formula & symmetry & functional & visible light transmittance of a 10 nm film [%] \\
\hline
CaLa2Cu2Al7 & R-3m & ML-r2SCAN & 16.1 \\
hexagonal BaGaC3 & P6/mmm & ML-r2SCAN & 77.7 \\
trigonal W3CrGa2C2 & P3m1 & ML-r2SCAN & 26.5 \\
tetragonal Ga2Pt4AlSi3 & P-4m2 & ML-r2SCAN & 33.0 \\
Sr2Ir3PGa4 & P-4m2 & ML-r2SCAN & 24.6 \\
triclinic Ca2MgCu2 & P-1 & ML-r2SCAN & 47.0 \\
orthorhombic Nb6IrZn5 & Immm & ML-r2SCAN & 17.9 \\
orthorhombic LaAu5Ga2 & Immm & ML-r2SCAN & 29.5 \\